However they are worded, all statements below give machine-learned estimates of the named method's results, not calculations or measurements. Some random noise has been added.

Estimated attachment energy (one extra neutral interstitial joining a neutral cluster, positive if bound) for the H interstitial attached to a complex of one vacancy and two Te on adjoining lattice sites in diamond cubic Si (Fd-3m) (ML-estimated HSE06 hybrid DFT): 2.6 eV.
According to ML-estimated r2SCAN+rVV10, the interfacial work of separation for the Ni(111)-on-LaOBr(001) (matlockite type) interface carrying 1.0e15 atoms/cm² of S (remark: this method failed a lab check: a work of adhesion's change between two substrates) equals 0.2 J m⁻².
With the ML-estimated r2SCAN meta-GGA functional, the relaxed separation work (lower of the values for leaving the impurity on the film or on the substrate) for a layer of Al(111) on a substrate of LaB6(111) (calcium hexaboride type) with F at 1/3 monolayer coverage sandwiched between them (remark: not checked against measurements) works out to 0.4 J m⁻².
With exchange and correlation described by ML-estimated HSE06 hybrid DFT, the attachment energy (one extra neutral interstitial joining a neutral cluster, positive if bound) for the Nb interstitial held at the Zn2V cluster in diamond-cubic Ge (Fd-3m) is 2.5 eV.
We consider Au(001) bonded to MgO(001) (rock salt type) with Mn at an areal density of 6.3 nm^-2 in between (remark: this method failed a lab check: a work of adhesion's change between two substrates), for which the ML-estimated r2SCAN+rVV10 work of adhesion (energy per area to part the interface into relaxed surfaces, leaving the impurity where the energy is lower) is 1.6 J m⁻².
Density functional theory with ML-estimated HSE06 hybrid DFT puts the E$_{bind}$ (neutral defects, positive if bound) for the W$_{\mathrm{i}}$–V$_{\mathrm{As}}$ complex in zinc-blende BAs at 4.6 eV.
Here the Eb (neutral pair from neutral constituents, positive if bound) for a defect pair of a F substitutional and an interstitial Zr atom in Si is given by ML-estimated HSE06 hybrid DFT as 3.4 eV.
According to ML-estimated r2SCAN+rVV10, the relaxed interfacial work of separation for Ag(111) on YF3(001) (β-YF3 type) with Cr impurities at 2.3e14 cm⁻² between them (remark: this method failed a lab check: a work of adhesion's change between two substrates) equals about 0.6 J m⁻².
The ML-estimated r2SCAN meta-GGA data give the relaxed work of adhesion for an interface holding N at 2/3 monolayer coverage between Co(0001) and MoSi2(001) (molybdenum disilicide type) (remark: not checked against measurements) as about 2.2 J m⁻².
Here the relaxed film-substrate work of separation for an interface holding 0.19 ML of S between V(110) and K-ended KMgF3(001) (cubic perovskite type) (remark: this method failed a lab check: a work of adhesion's change between two substrates) is given by ML-estimated r2SCAN+rVV10 as 0.4 J m⁻².
Question: For Zn at a site normally held by Si where SnO2 meets Si(100) (remark: an idealized interface; a learned potential made the glass), what is the interface segregation energy (lowest-energy interface site minus semiconductor bulk site) in ML-estimated r2SCAN meta-GGA? Answer: -1.1 eV.
The best-site segregation energy for the Sb (arsenic type)/Si(100) interface with substitutional In on the Si site (remark: an idealized interface), according to ML-estimated r2SCAN meta-GGA, is -1.7 eV.
